Rough figures, taken from calculations and perturbed at random.

Approximate r2SCAN+rVV10 with HSE06 band edges | a bilayer with GeBi₂Te₄ on top of ZnPS₃ | conduction band offset ΔEc (positive if lower in the bottom layer) | -1.6 eV
The approximate r²SCAN functional places the migration barrier in all three dimensions for migration of the H interstitial in bixbyite yttrium oxide (Ia-3, cubic, 1- charge state) (remark: The lowest form's or the saddle's largest moves, in the smaller cell and then in HSE06, add up to over 0.8 Å, so HSE06's value is less sure) at about 1.25 eV.
Within approximate r2SCAN+rVV10, the work of separation for Sb(0001) on an orthorhombic perovskite-type LaScO₃(001) substrate (remark: this method failed a lab check: a work of adhesion's change between two substrates) comes to 0.64 J m-2.
System: Nb on Ti's site next to a vacancy of O in tetragonal SrTiO3 (I4/mcm) (remark: sensitive to the host's soft mode; the perfect host can distort, which the reference lacks); functional: approximate HSE06; pairing energy for neutral defects (positive if bound): -0.4 eV.
Next is Sb(0001) on a X1 oxyorthosilicate-type La₂SiO₅(−101) substrate (remark: this method failed a lab check: a work of adhesion's change between two substrates), where approximate r2SCAN+rVV10 puts the work of separation at about 0.66 J m-2.
With approximate r2SCAN+rVV10 with HSE06 band edges, the barrier height ΦBn for Pm-3m ScAl3(111) on Pnma GeSe(100) (remark: this method failed a lab check: a barrier's change between two metals on one substrate) is about 0.50 eV.
The approximate r²SCAN result for the ΔG_seg at grain boundaries of selenium in hexagonal close-packed cobalt at 600 K is about -0.13 eV.
The table lists the approximate r²SCAN peak energy of the highest guest-atom jump for V_Ga-mediated Ca_Ga diffusion in wurtzite gallium nitride (P6₃mc, hexagonal, 4- charge state) (remark: The guest and the vacancy have formal charges of one sign, so they may repel, and be kept together only by the definition) as 0.76 eV.
Approximate r2SCAN+rVV10 with HSE06 band edges predicts the valence band offset ΔEv (positive if lower in the substrate) for P63/mmc InGaO3(11-20) on Fm-3m MgO(100) to be -0.5 eV.
This section concerns a bilayer with MoSeS on top of HfSe₂, whose conduction band offset ΔEc (positive if lower in the bottom layer) in approximate r2SCAN+rVV10 with HSE06 band edges is 0.3 eV.
As for V_B-mediated Fe_B diffusion in zinc-blende boron arsenide (F-43m, cubic, 3- charge state, unpaired electrons: 1) (remark: If the spin changes on the way, to 3 unpaired electrons, the barrier in r2SCAN could be as low as 2.51 eV; In HSE06 the form with 3 unpaired electrons is 0.38 eV lower, and its own barrier is 2.86 eV; In r2SCAN, in the smaller cell, this record's own spin lies at only 2.30 eV at the highest saddle of the path with 3 unpaired electrons), the migration barrier in all three dimensions with approximate HSE06 comes out at 2.36 eV.
Here the migration energy for two-dimensional diffusion in the (0 0 1) plane for V_N-mediated F_N diffusion in wurtzite gallium nitride (P6₃mc, hexagonal, 3+ charge state) (remark: The guest and the vacancy have formal charges of one sign, so they may repel, and be kept together only by the definition) is given by approximate r²SCAN as 3.13 eV.
For the shift in the Schottky barrier for electrons for the arsenic dopant replacing silicon at site 4 of atomic plane 3 (coordinated by 4 Si) at the interface between silicon and amorphous Ti₀.₅₀Si₀.₅₀, sample 17, the approximate HSE06 + spin-orbit coupling value is about -0.3 eV.
Here the ΔG_seg at grain boundaries for Ta in the Ag matrix (T = 500 K) is given by approximate r²SCAN as about -0.3 eV.
According to approximate r2SCAN+rVV10 with HSE06 band edges, the valence band offset ΔEv (positive if lower in the top layer) for a bilayer with MoSeS on top of MoS₂ (remark: this method failed a lab check: barrier for holes) equals about -0.3 eV.
Modelling a bilayer with WSeTe on top of MgAl₂Se₄ (remark: this method failed a lab check: barrier for holes) with approximate r2SCAN+rVV10 with HSE06 band edges, one finds that the valence band offset ΔEv (positive if lower in the top layer) is -0.58 eV.
